Rough figures, taken from calculations and perturbed at random

Crystal & Symmetry & Case & Theory & Remark & Result \\
\hline
sapphire (aluminum(III) oxide) & - & Hf–Zn complex ($\mathrm{Hf_{Al}}$–$\mathrm{Zn_{Al}}$) & approximate HSE06 & - & transition level above valence band (+2/+1) 0.32 eV \\
monoclinic hafnium(IV) oxide & P2$_{1}$/c & Lu–Sr complex ($\mathrm{Lu_{Hf}}$–$\mathrm{Sr_{Hf}}$) & approximate HSE06 & the host may rearrange around Lu_Hf–Sr_Hf(-1) & transition level above valence band (-1/-3) 1.43 eV \\
monoclinic zirconium(IV) oxide & P2$_{1}$/c & Sc–Sc complex ($\mathrm{Sc_{Zr}}$–$\mathrm{Sc_{Zr}}$) & approximate HSE06 & - & transition level above valence band (0/-2) 1.36 eV \\
diamond cubic Si & Fd-3m & Zn on Si's site next to interstitial H & approximate HSE06 & at or just beyond a band edge in HSE06 & transition level above valence band (+1/0) -0.36 eV \\